| Formula | Space group | Theory | Mass density [g/cm3] |
|---|---|---|---|
| monoclinic K$_5$AgSn$_3$I$_{12}$ | P2/m | ML-HSEsol | 4.17 |
| tetragonal BaY$_2$Pd$_3$ | P4/mmm | ML-DFT (r2SCAN) | 7.41 |
| monoclinic SrMgTi$_2$Hg$_2$Pd$_2$ | C2 | ML-r²SCAN+rVV10 | 8.32 |
| tetragonal Te$_3$Zr$_4$ | I4/mmm | ML-DFT (r2SCAN) | 6.86 |
| triclinic Cr$_2$CdAg$_2$GeSb$_2$Se$_6$ | P$\bar{1}$ | ML-r²SCANh | 6.04 |
| orthorhombic Zr$_4$AuC$_2$ | Cmcm | ML-DFT (r2SCAN) | 8.29 |
| Ca3Co4Sb4 | I-43m | ML-DFT (r2SCAN) | 6.05 |
| Cs2Ge2O3S2 | P-43m | ML-hybrid DFT (HSE06) | 3.47 |